Machine-learning estimates, not calculations

ML-predicted r2SCAN+rVV10 run on B13C2 (0001) grown on BaMg2Sb2 (0001) (remark: this method failed a lab check: work of separation) finished: work of separation = 1.65 J/m²